Properties predicted by machine learning for possibly hypothetical materials (not simulated directly):

| compound | symmetry | method | remark | result |
|---|---|---|---|---|
| glassy Zn<sub>0.51</sub>Ga<sub>0.3</sub>Sn<sub>0.19</sub>O<sub>1.34</sub> | - | ML-r²SCAN+rVV10 | a learned potential made the glass | ΔE<sub>form</sub> -1.75 eV atom⁻¹ |
| Sc3Ti on amorphous HfO2 | - | ML-r2SCAN | a learned potential made the glass | ideal work of separation with unrelaxed surfaces 4.35 J/m^2 |
| Mn3PbB | Pm-3m | ML-r2SCAN | - | ΔE<sub>f</sub> 0.00 eV atom⁻¹ |
| Hg0.625Cd0.375Se0.125Te0.875/Cd0.875Mg0.125Se0.1875Te0.8125 on MgTe(001) | - | ML-HSE06 with spin–orbit coupling | this method failed a lab check | valence band offset E<sub>v</sub>(first layer) − E<sub>v</sub>(second layer) 0.40 eV |